# Surrogate-model predictions for known or invented materials

* Bi2CuKSe4 (space group No. 36), K-on-Cu antisite defect, in the growth that favours it most: ML-r²SCAN with HSE06 band edges (remark: further charges may be stable) E_form at the VBM (q = 0) 2.0 eV
* Cu3TaTe4 (space group No. 215), Cu vacancy defect, in the growth that favours it most: ML-r²SCAN+rVV10 with HSE06 band edges (remark: further charges may be stable) E_form at the VBM (q = 0) 0.9 eV